Properties predicted by machine learning

With ML-r²SCAN with HSE06 band edges, we obtain for interstitial Ni in NiZrO3 (R-3c) (in the growth that favours it most) (remark: further charges may be stable) a formation energy with Fermi level in mid gap of 2.2 eV.
With an ML model of a learned potential, we obtain for amorphous SiO2-MgO (49 mol% MgO, balance SiO2) a density of 2.6 g/cm³.
Calculations on the (111) surface of cubic V3Ge (Pm-3n, #223) with ML-DFT-r2SCAN yield a work function of 4.0 eV.
Calculations on the Au(111)/monolayer BiOI contact with ML-r²SCAN+rVV10 yield a unrelaxed work of separation of 0.4 J/m².